Estimated by a model fitted to DFT

corundum (Al2O3), aluminum divacancy
functional: ML-predicted HSE06
remark: shallow levels aren't counted
transition level above valence band (-5/-6): 2.99 eV

tungstenite (WS2) (P63/mmc), complex formed by Ni at an interstitial site and N at an interstitial site
functional: ML-predicted HSE06
binding energy (positive if they attract) (N_i(-1) + Ni_i(0) → N_i–Ni_i(-1)): 0.68 eV

GaAs, complex formed by a Te-on-As substitution and a Mo-on-Ga substitution
functional: ML-HSE06
remark: shallow levels aren't counted
transition level above valence band (+1/0): 0.76 eV

alpha-quartz SiO2 (P3221), Fe on Si's site next to interstitial N
functional: ML-HSE06
remark: shallow levels aren't counted
transition level above valence band (0/-1): 4.03 eV

4H-SiC, complex formed by a F-on-C substitution and an Al-on-Si substitution
functional: surrogate HSE06
binding energy (positive if they attract) (between neutral defects): 4.09 eV

c-BN, complex formed by a Na-on-B substitution and a Hf-on-B substitution
functional: ML-HSE06
remark: shallow levels aren't counted
transition level above valence band (+1/0): 1.19 eV

baddeleyite-type HfO2, complex formed by Na at an interstitial site and an Y-on-Hf substitution
functional: estimated HSE06
binding energy (positive if they attract) (Fermi level at the conduction band's bottom): 0.02 eV

MgO, complex formed by a Ti-on-Mg substitution and a Te-on-O substitution
functional: ML-estimated HSE06
binding energy (positive if they attract) (Te_O(0) + Ti_Mg(+1) → Te_O–Ti_Mg(+1)): 0.61 eV

diamond cubic Si (Fd-3m), Ag on Si's site next to P on Si's site
functional: ML-estimated HSE06
binding energy (positive if they attract) (Ag_Si(0) + P_Si(+1) → Ag_Si–P_Si(+1)): 0.68 eV

GaN, complex formed by a Sr-on-Ga substitution and a Na-on-Ga substitution
functional: ML-HSE06
binding energy (positive if they attract) (between neutral defects): 1.06 eV

rhombohedral LiTaO3, B_i migration, charge state +1
functional: ML-predicted HSE06
migration barrier: 1.14 eV

ZrSiO4 (I41/amd), Cu on Zr's site next to interstitial Li
functional: surrogate HSE06
remark: shallow levels aren't counted
transition level above valence band (0/-1): 1.55 eV

rutile SnO2 (P42/mnm), C on Sn's site next to P on O's site
functional: ML-predicted HSE06
binding energy (positive if they attract) (C_Sn(0) + P_O(+3) → C_Sn–P_O(+3)): 3.62 eV

zincblende BAs, Pt_i migration, charge state +2
functional: surrogate r2SCAN
migration barrier: 1.65 eV

CuAu-I ordered InGaAs2 (P-4m2), Ag on In's site next to Sr on In's site, an ordered alloy
functional: ML-estimated HSE06
binding energy (positive if they attract) (Ag_In(-1) + Sr_In(-1) → Ag_In–Sr_In(-2)): -0.16 eV

rutile TiO2 (P42/mnm), Ge on Ti's site next to interstitial N
functional: ML-HSE06
binding energy (positive if they attract) (Ge_Ti(0) + N_i(+1) → Ge_Ti–N_i(+1)): 0.09 eV

diamond (C), complex formed by a substitutional Sn atom and a substitutional Si atom
functional: estimated HSE06
binding energy (positive if they attract) (between neutral defects): -3.18 eV

β-Ga2O3 (C2/m), Si on Ga's site next to interstitial Co
functional: ML-estimated HSE06
binding energy (positive if they attract) (Si_Ga(+1) + Co_i(+1) → Si_Ga–Co_i(+2)): -0.46 eV

AlN, complex formed by a N vacancy defect and a C-on-Al substitution
functional: ML-predicted HSE06
remark: shallow levels aren't counted
transition level above valence band (+2/+1): 2.88 eV

LaAlO3 (R-3c), Ag migration by the interstitial mechanism, rhombohedral, charge 0
functional: estimated r2SCAN
migration barrier: 1.23 eV

ZnO, complex formed by K at an interstitial site and a Cu-on-Zn substitution
functional: ML-estimated HSE06
binding energy (positive if they attract) (Fermi level at mid-gap): 0.21 eV

HfZrO4 (Pc), Ca on Hf's site next to interstitial Zr, an ordered alloy
functional: ML-estimated HSE06
binding energy (positive if they attract) (Ca_Hf(-2) + Zr_i(+1) → Ca_Hf–Zr_i(-1)): 0.76 eV

AlAs, La_i migration, charge state +3
functional: ML-estimated r2SCAN
migration barrier: 1.52 eV

InGaZnO4 (P2/m), complex formed by a Fe-on-In substitution and a Be-on-Zn substitution, ordered alloy structure
functional: ML-HSE06
binding energy (positive if they attract) (Be_Zn(0) + Fe_In(-1) → Be_Zn–Fe_In(-1)): 0 eV

monoclinic ZrO2 (P21/c), Cl on O's site next to Se on O's site
functional: estimated HSE06
binding energy (positive if they attract) (Cl_O(-1) + Se_O(0) → Cl_O–Se_O(-1)): 0.56 eV

bixbyite In2O3, complex formed by an O interstitial and Cl at an interstitial site
functional: ML-predicted HSE06
binding energy (positive if they attract) (Cl_i(+1) + O_i(0) → Cl_i–O_i(+1)): 0.31 eV

wurtzite BeO, complex formed by a Hf-on-Be substitution and a B-on-Be substitution
functional: ML-HSE06
binding energy (positive if they attract) (Fermi level at the valence band's top): -1.09 eV

zinc-blende GaP (F-43m), F on P's site next to Zr on Ga's site
functional: ML-estimated HSE06
binding energy (positive if they attract) (F_P(0) + Zr_Ga(+1) → F_P–Zr_Ga(+1)): 1 eV

rocksalt TaC, Ta-vacancy-assisted migration of Ta-site Zn
functional: ML-predicted r2SCAN
migration barrier: 4.22 eV

SiGe (F-43m), La migration by the interstitial mechanism, ordered zinc-blende, charge +3
functional: ML-r2SCAN
migration barrier: 1.46 eV

GeO2 (P42/mnm), Cr migration by the interstitial mechanism, rutile, charge +2
functional: ML-r2SCAN
migration barrier: 0.91 eV

fluorite CaF2, complex formed by a Zn-on-Ca substitution and a Si-on-Ca substitution
functional: estimated HSE06
remark: shallow levels aren't counted
transition level above valence band (0/-2): 7.86 eV